Output of a DFT surrogate for known or invented materials

When orthorhombic Be3Si15Pb2O35 in Fddd, orthorhombic is calculated with ML-r2SCAN meta-GGA, the estimated band gap is 5.16 eV.
We ran ML-r2SCAN meta-GGA on Ba7Ni10P7IrRh7 in P1 and found that its estimated band gap is 0.00 eV.
We ran ML-r2SCAN meta-GGA on CaYO2 in P4/nmm and found that its estimated band gap is 0.00 eV.
When monoclinic Ta9AlV2Mo24 in C2/m, monoclinic is calculated with ML-r2SCAN meta-GGA, the estimated band gap is 0.00 eV.